Q: What does ML-r2SCAN+rVV10 give for the (10-1) surface of AgNaKSb (P21/m, No. 11)?
A: The specific surface energy is 0.38 J/m^2.

Q: What does ML-r2SCAN+rVV10 give for the (0001) surface of SeAl3 (R-3m)?
A: The specific surface energy is 0.35 J/m^2.

Task: estimate the ML-r2SCAN meta-GGA result for the (0001) surface of GeP3Pt4Rh4 (R3m, No. 160).
Answer: specific surface energy 1.36 J/m^2

Task: estimate the ML-r2SCAN meta-GGA result for the (210) surface of KBH4 (Pnma, No. 62).
Answer: specific surface energy 0.16 J/m^2

Q: What does ML-r2SCAN+rVV10 give for the (101) surface of PoV2O10Se (P-1, No. 2)?
A: The specific surface energy is 0.44 J/m^2.

Q: What does ML-r2SCAN meta-GGA give for the (111) surface of MoO2 (Fd-3m, No. 227)?
A: The specific surface energy is 0.99 J/m^2.

Q: What does ML-r2SCAN meta-GGA give for the (10-11) surface of AuS (P63/mmc, No. 194)?
A: The specific surface energy is 0.19 J/m^2.

Q: What does ML-r2SCAN meta-GGA give for the (110) surface of Mn2BiTe (Pnma)?
A: The specific surface energy is 0.39 J/m^2.